Compound; Symmetry; Method; Characteristic Debye temperature Θ [K]
Mg2Pd4H3; C2/m; ML-r2SCAN; 345
Sr3Ga2HfO8; P-3m1, no. 164; ML-r2SCAN; 420
Ta4Zr; Fmmm, no. 69; ML-r2SCAN; 242
Y3TiRhPt2Zn2; Amm2, no. 38; ML-r2SCAN; 243
Ba3EuSb3; C2/c; ML-r2SCAN+rVV10; 165
Zr3Zn4In2; C2/m; ML-r2SCAN; 381
BaNb3Zn2AsN5; Pmmm, no. 47; ML-r2SCAN; 435
InSnSbTe; R3m, no. 160; ML-r2SCAN+rVV10; 161
InYbS2; P1, no. 1; ML-r2SCAN+rVV10; 237
Zr20H18F4N2NiO6; P-1, no. 2; ML-r2SCAN+rVV10; 461
Nb14PdGa; P4/mmm, no. 123; ML-r2SCAN; 304
Cu2Ni3Pt3; I41/amd, no. 141; ML-r2SCAN; 338